According to ML-HSE06, Li₃InS₃ (space group #167) has an enthalpy of formation of -1.17 eV per atom.
According to ML-r²SCAN with HSE06 band edges, the point defect La_{Sr} in Sr₅Ga₆O₁₄ (space group #14) (defect formation energy minimized over growth conditions) (remark: further charges may be stable) has a defect formation energy at mid-gap of -0.89 eV.
According to an ML model of a dielectric-dependent hybrid + SOC, β-(AlₓGa₁₋ₓ)₂O₃ (x = 0.375)/β-(AlₓGa₁₋ₓ)₂O₃ (x = 0.75) on a (010) β-Al₀.₅Ga₁.₅O₃ substrate (remark: this method failed a lab check) has a ΔEv (β-Al₀.₇₅Ga₁.₂₅O₃ relative to β-Al₁.₅Ga₀.₅O₃) of 0.15 eV.
According to ML-r²SCAN+rVV10, Sr₃Ge₂As₄ (space group #2) has an average electron effective mass of 0.47 m₀.
According to ML-r2SCAN, BiCuSb (0001) (space group #194) has a meta-GGA (r2SCAN) adsorption energy for *F of -0.19 eV.
At the ML-r2SCAN level, a dilute Co solute in Mn (space group #229) shows a solution energy relative to the elemental solute of -0.17 eV.
According to ML-r²SCAN with HSE06's shift, Sb₀.₄₉Te₀.₀₇Se₀.₄₄ glass (remark: a learned potential made the glass; this method failed a lab check) has a predicted Tauc optical gap of 0.85 eV.
At the ML-HSE06 level, C₁₆H₂₈N₂O₄ (space group #2) shows a predicted VBM–CBM gap of 5.24 eV.
According to ML-r²SCAN+rVV10, BaHgSnTe₄ (space group #23) has a mh* of 0.59 m₀.
According to ML-r²SCAN+rVV10, K₃CeP₂S₈ (space group #14) has an enthalpy of formation of -1.29 eV per atom.
According to ML-r2SCAN, AuMn₇O₁₆ (space group #10) has an enthalpy of formation of -1.67 eV per atom.
According to ML-r2SCAN, Rb₂Mo₂O₇ (122) (space group #40) has an IP of 6.68 eV.
According to ML-HSE06, YSc₂As₃ (space group #71) has a predicted VBM–CBM gap of 0.00 eV.
At the ML-r²SCAN+rVV10 level, 2L-SrHI (remark: this method failed a lab check) shows a work of separation W_sep of 0.251 J/m2.
According to ML-r2SCAN, the (321) surface of SrCu2AlO4F (space group I4/mcm) has a surface energy σ of 1.11 J/m2.
At the ML-r²SCAN+rVV10 level, the Rh (100)–single-layer GaTe interface shows an unrelaxed interfacial cleavage energy of 1.64 J/m2.